Estimates from a network trained on simulations for known or invented materials (not calculations).

Sr12Ga14O33 (I-4) by ML-r²SCAN and HSE06 -> static permittivity 11
Sr$_3$MoO$_6$ (C2, no. 5) by ML-r²SCAN+U -> static permittivity 13